At the ML-r²SCAN+rVV10 with HSE06 band edges level, Al on the Sr site in Sr₂BiAlS₅ in Cmc2₁, #36 (growth conditions giving the lowest defect formation energy) (remark: further charges may be stable) shows a defect formation energy at mid-gap of 1.6 eV. According to an ML model of the study of a defect (r²SCAN, against HSE06's band edges), Ag on the Y site in BaYAgS₃ in P2₁/m, #11 (remark: further charges may be stable) has an E_form (mid-gap Fermi level, growth conditions favoring the defect) of 0.8 eV.